Surrogate-model predictions

| Crystal | Functional | Remark | Result |
|---|---|---|---|
| trigonal Co2AlSi2(11-20) on an orthorhombic YBO3(100) substrate | estimated r²SCAN+rVV10 | this method failed a lab check: work of separation | work of separation (WoS) 1.26 J m-2 |
| hexagonal Mn5Ge3(10-10) on a cubic Ni(110) substrate | estimated r²SCAN+rVV10 | - | work of separation (WoS) 3.51 J m-2 |
| hexagonal Ti3Se4(10-10) on a trigonal Ta2C(01-11) substrate | estimated r²SCAN+rVV10 | - | work of separation (WoS) 1.93 J m-2 |
| cubic LaPt2(111) on a cubic ScAl3(111) substrate | estimated r²SCAN+rVV10 | - | work of separation (WoS) 2.97 J m-2 |
| cubic MgAl2O4(100) on a cubic KF(100) substrate | estimated r²SCAN+rVV10 | - | work of separation (WoS) 0.9 J m-2 |
| F-43m GaP(110) on Pnma La2TiO5(100) | estimated r²SCAN+rVV10 | - | work of separation (WoS) 1.7 J m-2 |
| hexagonal BaTiSi3O9(0001) on a trigonal SnS2(0001) substrate | estimated r²SCAN+rVV10 | - | work of separation (WoS) 0.31 J m-2 |
| tetragonal MnF2(101) on a cubic TbN(100) substrate | estimated r²SCAN+rVV10 | - | work of separation (WoS) 1.31 J m-2 |
| cubic BaO(100) on a tetragonal AlGaAs2(100) [zincblende (110)] substrate | estimated r²SCAN+rVV10 | - | work of separation (WoS) 0.99 J m-2 |
| cubic ThTe(110) on a rhombohedral TiNb3O6(10-11) substrate | estimated r²SCAN+rVV10 | this method failed a lab check: work of separation | work of separation (WoS) 1.88 J m-2 |
| Zr(0001) on MgTiO3(0001) (ilmenite structure) | estimated r²SCAN+rVV10 | this method failed a lab check: a work of adhesion's change between two substrates | interfacial cleavage energy 1.87 J m-2 |
| cubic TbZn(100) on a cubic Xe(100) substrate | estimated r²SCAN+rVV10 | this method failed a lab check: work of separation | work of separation (WoS) 0.36 J m-2 |
| cubic Nb3Ge(111) on a hexagonal K3Bi(10-10) substrate | estimated r²SCAN+rVV10 | this method failed a lab check: work of separation | work of separation (WoS) 0.94 J m-2 |
| monoclinic LaTaO4(001) on an orthorhombic CaSnO3(100) substrate | estimated r²SCAN+rVV10 | - | work of separation (WoS) 1.6 J m-2 |
| Ama2 Sr2GeSe4(010) on Pnma Sr3SiO(100) | estimated r²SCAN+rVV10 | - | work of separation (WoS) 1.52 J m-2 |
| I41/amd Sn(100) on P-3m1 MgBr2(0001) | estimated r²SCAN+rVV10 | this method failed a lab check: work of separation | work of separation (WoS) 0.25 J m-2 |